ML estimates for possibly hypothetical materials (not simulated directly).

compound, theory, remark, n-type Schottky barrier [eV]
rhombohedral Zr₃O (0001) contact on B3 AlSb (110), ML-r2SCAN+rVV10 with HSE06 band edges, this method failed a lab check, 0.8
I4/mmm Pt2Si(101) on C2/c CaAl4O7(110), ML-r2SCAN+rVV10 with HSE06 band edges, this method failed a lab check, 2.9